Estimated by a model fitted to DFT

Vacancy-assisted P on O sites (with V_O) [-1] in θ-Al2O3 was studied in ML-estimated HSE06, where its long-range migration barrier equals 4.48 eV.

The interstitial P atom [+1] in Cu2O (cuprite) was studied in estimated HSE06, where its migration energy equals 1.09 eV.

Within ML-estimated r2SCAN, vacancy-mediated strontium diffusion in GaSb (space group F-43m) (zinc-blende, on Ga's site, paired with a vacancy of Ga, charge -4) is found to have a long-range migration barrier of 2.29 eV.

Within ML-r2SCAN, interstitially diffusing P in the +1 charge state in bixbyite Y2O3 is found to have a hopping barrier for long-range diffusion of 1.53 eV.

Vacancy-assisted Cd on La sites (with V_La) in the -4 charge state in hexagonal La2O3 was studied in ML-predicted r2SCAN, where its long-range migration barrier equals 1.48 eV.

W on interstitial sites carrying total charge 0 in AlAs (zinc-blende) was studied in ML-estimated r2SCAN, where its hopping barrier for long-range diffusion equals 1.63 eV.

I on interstitial sites carrying total charge -1 in BeO (wurtzite) was studied in ML-r2SCAN, where its kinetic barrier to long-range diffusion equals 1.92 eV.

Within ML-predicted r2SCAN, Sn atom at an interstitial site [0] in ZrO2 (tetragonal) is found to have a hopping barrier for long-range diffusion of 1.26 eV.

Within ML-HSE06, the 0 state of the Ta_Ge-V_Ge pair in germanium is found to have a kinetic barrier to long-range diffusion of 1.61 eV.

Within ML-r2SCAN, the -3 state of the Ga_In–V_In complex in bixbyite In2O3 is found to have a migration barrier of 2.13 eV.

Within ML-predicted r2SCAN, substitutional S on the C sublattice diffusing with a C vacancy in the +1 charge state in SiC (space group P63mc) (4H) is found to have a migration barrier of 4.18 eV.

Mobile interstitial Re in charge state +2 in Si2N2O (space group Cmc21) (orthorhombic) was studied in surrogate r2SCAN, where its kinetic barrier to long-range diffusion equals 0.79 eV.